Surrogate-model predictions (not calculations).

Formula & Space group & Method & Elastic stiffness C11 [GPa] \\
\hline
Nb$_6$Ta$_2$BrO$_4$ & P2/m & ML-DFT-r2SCAN & 271 \\
Ir$_3$MnAg$_2$ & P6$_3$/mmc & ML-DFT-r2SCAN & 357 \\
Li8Mn2Ni14Ag7Ru & P4/mmm & ML-DFT-r2SCAN & 166 \\
CsUO$_5$SeCl & P2$_1$/c & ML-DFT-r2SCAN & 33 \\
ordered BaGe$_{0.5}$Si$_{0.5}$ & Amm2 & ML-r²SCAN+rVV10 & 70 \\
Na2Ti6O13 & C2/m & ML-DFT-r2SCAN & 183 \\
HfSe$_5$ & Cmcm & ML-r²SCAN+rVV10 & 86 \\
Cu$_2$TlTe$_3$ & Cc & ML-r²SCAN+rVV10 & 71 \\
Zn5Hg5Se6O4 & Pmm2 & ML-r²SCAN+rVV10 & 103 \\
ordered La$_2$Te$_{0.5}$S$_{2.5}$ & C2/m & ML-r²SCAN+rVV10 & 80 \\
PtRhNiY & Pmmm & ML-DFT-r2SCAN & 225 \\
Cs6Li3InGa2Sb6 & P1 & ML-r²SCAN+rVV10 & 35 \\